Machine-learning estimates, not calculations

SiC (F-43m), Nb migration by the vacancy mechanism, 3C, on C's site, paired with a vacancy of C, charge 0 by ML-HSE → migration barrier 5.55 eV